Surrogate-model predictions

At the ML-r2SCAN+rVV10 level, B2 TiRe(110)/hexagonal titanium(101̄0) shows a work of separation W_sep of 5.22 J m⁻².

According to ML-r2SCAN+rVV10, B2 YAg(111)/fcc copper(100) has a work of separation W_sep of 2.67 J m⁻².

At the ML-r2SCAN+rVV10 level, D88 pentatitanium trisilicide (101̄1)/trigonal CaMg₂Sb₂(101̄1) (remark: this method failed a lab check: work of separation) shows a work of separation W_sep of 1.52 J m⁻².

At the ML-r2SCAN+rVV10 level, hexagonal magnesium diboride (101̄0)/monoclinic gallium oxide (100) (remark: this method failed a lab check: work of separation) shows a work of separation W_sep of 1.81 J m⁻².

According to ML-r2SCAN+rVV10, cubic Co₂MnSi(110)/cubic lithium telluride (110) (remark: this method failed a lab check: work of separation) has a work of separation W_sep of 1.02 J m⁻².

At the ML-r2SCAN+rVV10 level, P6222 NbGe2(10-10) on I-42d ZnSnAs2(110) (remark: this method failed a lab check: work of separation) shows a work of separation W_sep of 1.61 J m⁻².

At the ML-r2SCAN+rVV10 level, Pm-3m YMg(100) on Fm-3m MnS(100) (remark: this method failed a lab check: work of separation) shows a work of separation W_sep of 2.14 J m⁻².

According to ML-r2SCAN+rVV10, the alumina(112̄0) (corundum type)/tin(100) interface (remark: this method failed a lab check: a work of adhesion's change between two substrates) has a work of separation W_sep of 0.57 J m⁻².

According to ML-r2SCAN+rVV10, Cu3Au(111) on ZnWO4(010) (wolframite structure) (remark: this method failed a lab check: a work of adhesion's change between two substrates) has a work of separation W_sep of 0.77 J m⁻².

At the ML-r2SCAN+rVV10 level, cubic hafnium nitride (100)/monoclinic alumina(100) (remark: this method failed a lab check: work of separation) shows a work of separation W_sep of 0.77 J m⁻².

According to ML-r2SCAN+rVV10, AlB2-type yttrium disilicide (101̄0)/hexagonal ruthenium(101̄1) has a work of separation W_sep of 4.21 J m⁻².

According to ML-r2SCAN+rVV10, cubic LaPb₃(100)/hexagonal chromium aluminum carbide (0001) has a work of separation W_sep of 2.89 J m⁻².